| compound | functional | remark | mass density (ρ) [g/cm3] |
|---|---|---|---|
| amorphous 59.8ZnO-23.9SiO2-8.7Ga2O3-7.6HfO2 (mol%) | ML-r²SCAN+rVV10 | a learned potential made the glass | 5.05 |
| amorphous 29.9In2O3-39WO3-31.2SnO2 (mol%) | ML-r²SCAN+rVV10 | a learned potential made the glass | 6.76 |
| amorphous Si0.56Nb0.24Al0.2O1.444N0.384 | ML-r²SCAN+rVV10 | a learned potential made the glass | 3.22 |
| amorphous Bi20Ge23Sb32S25 | ML-r²SCAN+rVV10 | a learned potential made the glass | 5.51 |
| amorphous 70.1ZnO-29.9P2O5 (mol%) | ML-r²SCAN+rVV10 | a learned potential made the glass | 3.78 |
| amorphous Ga44Ge25Se31 | ML-r²SCAN+rVV10 | a learned potential made the glass | 5.07 |
| amorphous Fe56Ni8B36 | ML-DFT (r2SCAN) | a learned potential made the glass | 7.11 |
| amorphous Hf0.89Zr0.11O0.8N0.8 | ML-r²SCAN+rVV10 | a learned potential made the glass | 9.63 |
| amorphous 41.6TiO2-15.6In2O3-25.4SnO2-17.3HfO2 (mol%) | ML-r²SCAN+rVV10 | a learned potential made the glass | 6.29 |
| amorphous Ge63Te21S16 | ML-r²SCAN+rVV10 | a learned potential made the glass | 4.93 |
| amorphous Co59Y28Fe13 | ML-DFT (r2SCAN) | a learned potential made the glass | 6.75 |
| amorphous 55.1ZrO2-17.4Ta2O5-15.9Y2O3-11.6Sc2O3 (mol%) | ML-r²SCAN+rVV10 | a learned potential made the glass | 6.03 |
| amorphous 56.2Y2O3-34.4SiO2-9.4TiO2 (mol%) | ML-r²SCAN+rVV10 | a learned potential made the glass | 4.62 |
| amorphous 69TeO2-31BaO (mol%) | ML-r²SCAN+rVV10 | a learned potential made the glass | 5.33 |
| amorphous 71.9ZrO2-19.8Bi2O3-8.4TeO2 (mol%) | ML-r²SCAN+rVV10 | a learned potential made the glass | 6.51 |
| amorphous Hf41C21Zr20Ta18 oxide | ML-r²SCAN+rVV10 | a learned potential made the glass | 7.15 |